Lu<sub>2</sub>Zr<sub>2</sub>O<sub>5</sub>Se<sub>2</sub> (I4/mmm); ML-r2SCAN with spin–orbit coupling; conduction-band spin-splitting constant α 0.0000 eV Å
palladium indium antimonide (PdInSb) (P4/nmm); ML-r2SCAN; ħω_p (max) 5.68 eV